Output of a DFT surrogate for real and hypothetical materials (not calculations).

According to ML-r2SCAN+rVV10 with HSE06 band edges, trigonal Er2O2Se(0001) contacted by fcc Ag(111) (remark: this method failed a lab check; 4f levels left out) has a ΦBn of 1.62 eV.

At the ML-r2SCAN+rVV10 with HSE06 band edges level, I4/mmm WSi2(101) on P-62m CaP(10-10) (remark: this method failed a lab check) shows a ΦBn of 0.24 eV.

At the ML-r2SCAN+rVV10 with HSE06 band edges level, Fm-3m Co2MnSi(111) on Pnnm In4Se3(010) (remark: this method failed a lab check) shows a ΦBn of 0.06 eV.

At the ML-r2SCAN+rVV10 with HSE06 band edges level, CsCl-type TlCl(100) contacted by tetragonal Ta2Se(001) (remark: this method failed a lab check) shows a ΦBn of 0.82 eV.

According to ML-r2SCAN+rVV10 with HSE06 band edges, ferroelectric orthorhombic ZrO2(100) contacted by tetragonal MnAl(101) (remark: this method failed a lab check) has a ΦBn of 1.18 eV.

At the ML-r2SCAN+rVV10 with HSE06 band edges level, cubic Gd2O3(110) contacted by tetragonal NbP(001) (remark: this method failed a lab check; 4f levels left out) shows a ΦBn of 1.29 eV.

At the ML-r2SCAN+rVV10 with HSE06 band edges level, orthorhombic MoO3(100) contacted by 413 MAX phase AlTi4N3(0001) (remark: this method failed a lab check) shows a ΦBn of 0.14 eV.

According to ML-r2SCAN+rVV10 with HSE06 band edges, orthorhombic BaSi2O5(100) contacted by B2 TiTc(110), coincidence cell 2 (remark: this method failed a lab check) has a ΦBn of 1.48 eV.

At the ML-r2SCAN+rVV10 with HSE06 band edges level, Fm-3m Cu(110) on Pbca ZnAs(100) (remark: this method failed a lab check) shows a ΦBn of 0.86 eV.

According to ML-r2SCAN+rVV10 with HSE06 band edges, rock-salt MgO(100) contacted by C15 LuIr2(100) (remark: this method failed a lab check) has a ΦBn of 2.95 eV.

At the ML-r2SCAN+rVV10 with HSE06 band edges level, rhombohedral Sb2Te3(0001) contacted by rhombohedral Sb(0001) (remark: this method failed a lab check) shows a ΦBn of -0.28 eV.

At the ML-r2SCAN+rVV10 with HSE06 band edges level, rhombohedral RbLuO2(0001) contacted by hexagonal Zr(0001) (remark: this method failed a lab check) shows a ΦBn of 4.41 eV.

At the ML-r2SCAN+rVV10 with HSE06 band edges level, Fd-3m ZrW2(110) on Fm-3m LiBr(100) (remark: this method failed a lab check) shows a ΦBn of 2.28 eV.

According to ML-r2SCAN+rVV10 with HSE06 band edges, cubic ScPdSb(100) contacted by rhombohedral Bi(01-15) (remark: this method failed a lab check) has a ΦBn of 0.47 eV.

At the ML-r2SCAN+rVV10 with HSE06 band edges level, cubic SrSe(100) contacted by tetragonal Pt3Ge(101) (remark: this method failed a lab check) shows a ΦBn of 1.30 eV.

At the ML-r2SCAN+rVV10 with HSE06 band edges level, scheelite-type ZrGeO4(001) contacted by fcc Pt(100) (remark: this method failed a lab check) shows a ΦBn of 1.95 eV.

At the ML-r2SCAN+rVV10 with HSE06 band edges level, Fm-3m Co2FeAl(100) on Fm-3m RbH(100) (remark: this method failed a lab check) shows a ΦBn of 0.35 eV.

At the ML-r2SCAN+rVV10 with HSE06 band edges level, cubic GaN(110) contacted by cubic PtAl(110) (remark: this method failed a lab check) shows a ΦBn of 1.00 eV.

According to ML-r2SCAN+rVV10 with HSE06 band edges, Pm-3m ScRh3(111) on Fm-3m Cs2SnCl6(111) (remark: this method failed a lab check) has a ΦBn of 0.11 eV.

According to ML-r2SCAN+rVV10 with HSE06 band edges, P4/mmm MnGa(001) on Pnma MoO3(100) (remark: this method failed a lab check) has a ΦBn of 0.21 eV.

According to ML-r2SCAN+rVV10 with HSE06 band edges, orthorhombic Ba3P4(100) contacted by β′-NbRu(101) (remark: this method failed a lab check) has a ΦBn of 0.40 eV.

At the ML-r2SCAN+rVV10 with HSE06 band edges level, tetragonal Nd2O2Te(103) contacted by orthorhombic RuB2(100) (remark: this method failed a lab check; 4f levels left out) shows a ΦBn of 0.97 eV.

At the ML-r2SCAN+rVV10 with HSE06 band edges level, tetragonal LaCuOSe(102) contacted by fcc Ag(111) (remark: this method failed a lab check) shows a ΦBn of 1.69 eV.

According to ML-r2SCAN+rVV10 with HSE06 band edges, P-3m1 NiTe2(0001) on P212121 BaSiO3(001) (remark: this method failed a lab check) has a ΦBn of 4.16 eV.